trirutile Bi2MgO6(110)/hexagonal MgTe(11-20) heterojunction by ML-r2SCAN+rVV10 with HSE06 band edges -> hole barrier from the film into the substrate -1.3 eV
ZrTiHAs (space group P63mc) by ML-r2SCAN -> compression modulus 138 GPa
anti-ThCr2Si2-type Gd2BiO2(001) contact to rhombohedral BaGeF6(01-12) by ML-r2SCAN+rVV10 with HSE06 band edges (remark: this method failed a lab check; 4f levels left out) -> n-type Schottky barrier 1.1 eV
Ca6Eu2Re3O9F10 (space group P31m), (10-10) surface by ML-r2SCAN -> γ_surf 0.9 J/m^2
In12CoSbTe9S6 (space group P21/m) by ML-r2SCAN+rVV10 -> mean linear CTE at 300 K 9 10⁻⁶/K
Ag4TiS4 (space group I-42m) by ML-r2SCAN+rVV10 -> hole effective mass 1.4 m_e
Ca6Sn3Al (space group P21/m), (102) surface by ML-r2SCAN -> E_vac − EF 3.1 eV
Zr8HgCu (space group P4/mmm) by ML-r2SCAN -> estimated electronic band gap 0.0 eV
Na2GdCl5 (space group Pnma) by ML-HSE06 -> high-frequency dielectric constant ε∞ 2.9
orthorhombic SnS(100)/rhombohedral MoS2(0001) heterojunction by ML-r2SCAN+rVV10 with HSE06 band edges -> hole barrier from the film into the substrate 0.7 eV
orthorhombic MgB7(001)/tetragonal Sr3SiO5(101) interface by ML-r2SCAN+rVV10 (remark: this method failed a lab check) -> W_sep 2.0 J/m^2
MgZn4ScAlO8 (space group P2/m) by ML-r2SCAN -> E_f -2.4 eV/atom